Machine-learning estimates, not calculations

We ran ML-predicted HSE06 on Si-site vanadium neighboring C-site Al in 4H-SiC and found that its binding energy for Al_C^2+ + vanadium_Si^+ → (Al_C–vanadium_Si)^3+ (positive means attraction) is 0.45 eV.
When a single In vacancy immediately neighbouring one C atom in place of a host In atom in bixbyite In2O3 is calculated with ML-estimated HSE06, the binding energy for C_In(+1) + v_In(-3) → C_In–v_In(-2) is 2.08 eV.